Calculated results with some random noise added

[approximate HSE06] 4H-SiC (P6_3mc), P_C-Ti_Si complex: E_b (Fermi energy at the conduction band edge, energy released on pairing) = 1.41 eV
[approximate HSE06] bixbyite In2O3 (Ia-3), F_O-Mo_In complex: E_b (Fermi level at the host's own trapped hole's level, energy released on pairing) = -1.04 eV
[approximate HSE06] wurtzite GaN (P63mc), As on N's site next to Be on Ga's site (remark: As_N–Be_Ga can rearrange into a lower defect): E_b ((As_N-Be_Ga)^- from As_N^0 + Be_Ga^-, energy released on pairing) = 0.36 eV
[approximate HSE06] HfSiO4 (I4_1/amd), F_O-Ti_Hf complex: E_b ((F_O-Ti_Hf)^+ from F_O^+ + Ti_Hf^0, energy released on pairing) = -0.11 eV
[approximate HSE06] monoclinic HfO2 (P21/c), S on O's site next to a vacancy of O (remark: a level of S_O–v_O may be missing): E_b ((S_O-V_O)^4+ from S_O^2+ + V_O^2+, energy released on pairing) = 1.01 eV
[approximate HSE06] w-AlN, Zr_Al-V_N complex: E_b ((Zr_Al-V_N)^2+ from Zr_Al^+ + V_N^+, energy released on pairing) = -0.44 eV
[approximate HSE06] alpha-quartz SiO2, Al_Si-Ge_Si complex: E_b (Fermi energy at mid-gap, energy released on pairing) = -0.07 eV
[approximate HSE06] diamond cubic Si (Fd-3m), Bi_Si-Se_Si complex: E_b (Fermi energy at mid-gap, energy released on pairing) = 0.29 eV
[approximate HSE06] monoclinic ZrO2, Cl_O-Y_Zr complex: E_b (neutral defects, energy released on pairing) = 4.49 eV
[approximate HSE06] α-Al2O3 (R-3c), C on Al's site next to Y on Al's site: E_b ((C_Al-Y_Al)^+ from C_Al^+ + Y_Al^0, energy released on pairing) = 0.67 eV
[approximate HSE06] cubic Sc2O3, Mg_Sc-Si_Sc complex: E_b ((Mg_Sc-Si_Sc)^0 from Mg_Sc^- + Si_Sc^+, energy released on pairing) = 0.04 eV